Machine-learning estimates, not calculations

Ga-site Ti complexed with Ga-site W (Ti<sub>Ga</sub>–W<sub>Ga</sub>) in GaN was studied in ML-estimated hybrid DFT (HSE06), where its binding energy (positive if they attract) (Ti_Ga(0) + W_Ga(0) → Ti_Ga–W_Ga(0)) equals 0.46 eV.

Hf-site Mo complexed with Hf-site Re (Mo<sub>Hf</sub>–Re<sub>Hf</sub>) in monoclinic HfO<sub>2</sub> was studied in surrogate hybrid DFT (HSE06), where its binding energy (positive if they attract) (Mo_Hf(+2) + Re_Hf(+1) → Mo_Hf–Re_Hf(+3)) equals -0.29 eV.

C on Al's site next to interstitial Cu in alpha-Al2O3 (space group R-3c) was studied in ML-estimated hybrid DFT (HSE06), where its binding energy (positive if they attract) (C_Al(-3) + Cu_i(0) → C_Al–Cu_i(-3)) equals 4.67 eV.

Within ML-hybrid DFT (HSE06), Mg on Ge's site next to Te on Ge's site in diamond-cubic Ge (space group Fd-3m) is found to have a binding energy (positive if they attract) (Mg_Ge(-2) + Te_Ge(+2) → Mg_Ge–Te_Ge(0)) of 1.54 eV.

O on C's site next to interstitial Ni in 4H-SiC (space group P63mc) was studied in ML-hybrid DFT (HSE06), where its binding energy (positive if they attract) (O_C(0) + Ni_i(0) → O_C–Ni_i(0)) equals 1.32 eV.